# Values estimated by a neural network for materials that may not exist

We ran ML-RPBE on the (110) La₆Rh₂C surface (space group P2₁/c, monoclinic) and found that its O adsorption energy (RPBE) is -2.9 eV.

When the (101̄0) La₂V₃Rh surface (space group P6₃/mmc, hexagonal) is calculated with ML-r2SCAN, the oxygen adsorption energy calculated with the r²SCAN functional is -3.2 eV.

We ran an ML model of the study of adsorption in HSE06+D4 (starting from r²SCAN's structures) on the (111) surface of Ga (space group Fm-3m) and found that its S* adsorption energy ΔE_ads (hybrid DFT, HSE06+D4) is -0.7 eV.

We ran ML-r2SCAN on the (112) ordered PdSi₀.₅Ge₁.₅ surface (space group I4̄2d, tetragonal) and found that its adsorption energy of OOH calculated with the r²SCAN functional is 2.7 eV.

When the (201) surface of CaAl2SiS6 (space group P4/ncc) is calculated with an ML model of the study of adsorption in HSE06 (starting from r²SCAN's structures), the ΔE_H* (HSE06) is 0.8 eV.

When the (112̄3) NiFeO₃ surface (space group R3̄, rhombohedral) is calculated with an ML model of the study of adsorption in HSE06 (starting from r²SCAN's structures), the ΔE_N* (HSE06) is 1.9 eV.

When the (101̄1) Sc₂InP surface (space group P6₃/mmc, hexagonal) is calculated with ML-RPBE, the E_ads of CO (RPBE) is -1.3 eV.

We ran an ML model of the study of adsorption in HSE06 (starting from r²SCAN's structures) on the (0001) surface of TbLu (space group P-6m2) and found that its HSE06 adsorption energy of H₂O is -0.9 eV.

We ran ML-RPBE on the (100) Ti₃VC₃N surface (space group Pm3̄m, cubic) and found that its O adsorption energy (RPBE) is 0.1 eV.

When the (001) AcPt₂In surface (space group Pnma, orthorhombic) is calculated with ML-r2SCAN, the hydrogen adsorption energy calculated with the r²SCAN functional is -0.4 eV.

We ran ML-r2SCAN on the (112) TiPt₂Pd surface (space group I4/mmm, tetragonal) and found that its adsorption energy of OH calculated with the r²SCAN functional is -1.0 eV.

We ran ML-r2SCAN on the (201) Fe₆P₄PdRh₂ surface (space group C2, monoclinic) and found that its adsorption energy of NH₃ calculated with the r²SCAN functional is -1.1 eV.

We ran an ML model of the study of adsorption in HSE06 (starting from r²SCAN's structures) on the (101) Cs₂SrNb₂O₇ surface (space group C2/m, monoclinic) and found that its HSE06 adsorption energy of NH₃ is -0.8 eV.

We ran ML-RPBE on the (110) ErNiGe₃ surface (space group Cmmm, orthorhombic) and found that its E_ads of OH (RPBE) is -1.0 eV.

When the (201̄) face of strontium ferrate(VI) (SrFeO₄) (space group C2/m, monoclinic) is calculated with ML-r2SCAN, the adsorption energy of OOH calculated with the r²SCAN functional is 4.3 eV.

We ran ML-RPBE on the (112) surface of YIr2Al2 (space group P4/nmm) and found that its E_ads of CO (RPBE) is -1.9 eV.

We ran ML-r2SCAN on the (100) YNi₂Ga₂ surface (space group I4/mmm, tetragonal) and found that its chlorine adsorption energy calculated with the r²SCAN functional is -2.3 eV.

We ran ML-RPBE on the (100) Y₃Zn₃Fe₂ surface (space group C2/m, monoclinic) and found that its H adsorption energy (RPBE) is -0.6 eV.

We ran an ML model of the study of adsorption in HSE06+D4 (starting from r²SCAN+rVV10's structures) on the (310) surface of TiNb4C4 (space group I4/m) and found that its ΔE_ads(NH₃) at the HSE06-D4 level is -1.2 eV.

We ran ML-RPBE on the (221) Zn₅Rh₃ surface (space group Cmmm, orthorhombic) and found that its E_ads of COOH (RPBE) is -0.7 eV.

When the (001) face of strontium metaborate (SrB₂O₄) (space group P2₁, monoclinic) is calculated with ML-r2SCAN, the nitrogen adsorption energy calculated with the r²SCAN functional is 2.4 eV.

We ran ML-r2SCAN on the (10-17) surface of HfTlB (space group R-3m) and found that its hydrogen adsorption energy calculated with the r²SCAN functional is -0.7 eV.

When the (001) surface of Y3Ni2Cu9 (space group Immm) is calculated with ML-BEEF-vdW, on RPBE's structures, the BEEF-vdW oxygen adsorption energy E_ads is -1.9 eV.

When the (010) PtFeP surface (space group Ccc2, orthorhombic) is calculated with ML-RPBE, the H adsorption energy (RPBE) is -0.2 eV.

We ran ML-BEEF-vdW, on RPBE's structures on the (010) Ti₃SiO surface (space group Cmcm, orthorhombic) and found that its adsorption energy ΔE_ads of OH calculated with the BEEF-vdW functional is -2.2 eV.

We ran ML-RPBE on the (131) Ti₆Co₅ surface (space group C2/m, monoclinic) and found that its E_ads of CO (RPBE) is -2.3 eV.

We ran ML-r2SCAN on the (20-21) surface of ZrTiMo3PdW9 (space group P-6m2) and found that its adsorption energy of CH₃ calculated with the r²SCAN functional is -0.4 eV.

We ran an ML model of the study of adsorption in HSE06+D4 (starting from r²SCAN's structures) on the (021) Er₂Ni₂Pb surface (space group Cmmm, orthorhombic) and found that its H* adsorption energy ΔE_ads (hybrid DFT, HSE06+D4) is -0.9 eV.

When the (011) Sr₂MnO₃ surface (space group Pnma, orthorhombic) is calculated with an ML model of the study of adsorption in HSE06+D4 (starting from r²SCAN's structures), the F* adsorption energy ΔE_ads (hybrid DFT, HSE06+D4) is -1.4 eV.

When the (11̄0) ZnAl₃SnP₅ surface (space group P1, triclinic) is calculated with ML-BEEF-vdW, on RPBE's structures, the BEEF-vdW hydrogen adsorption energy E_ads is -0.1 eV.

When the (213̄1) Sm₂Fe₁₅Al₂N₃ surface (space group R3̄m, rhombohedral) is calculated with an ML model of the study of adsorption in HSE06+D4 (starting from r²SCAN's structures), the Cl* adsorption energy ΔE_ads (hybrid DFT, HSE06+D4) is -2.5 eV.

We ran ML-r2SCAN on the (103) Fe₂CoSi surface (space group P4/nmm, tetragonal) and found that its adsorption energy of CO calculated with the r²SCAN functional is -2.0 eV.